Surrogate-model predictions

{"formula": "cubic BAs", "sg": "F-43m", "case": "N on the As site paired with a Na_i interstitial", "xc": "ML-estimated HSE06", "charge-conserving binding energy for N_As(-1) + Na_i(+1) → N_As–Na_i(0) [eV]": 0.89}
{"formula": "wurtzite AlN", "case": "B on Al's site next to Ni on Al's site", "xc": "ML-predicted HSE06", "energy gain upon B_Al(+1) + Ni_Al(0) → B_Al–Ni_Al(+1) [eV]": 0.43}
{"formula": "baddeleyite-type HfO2", "case": "substitutional Mg on the Hf site and a single Mo atom replacing Hf side by side", "xc": "ML-HSE06", "binding energy (positive if they attract) (Mg_Hf(-2) + Mo_Hf(0) → Mg_Hf–Mo_Hf(-2)) [eV]": 0.12}
{"formula": "hexagonal La2O3", "case": "Ge_La-Mg_La complex", "xc": "estimated HSE06", "remark": "shallow levels aren't counted", "thermodynamic charge transition level (0/-2) from the valence band [eV]": 3.52}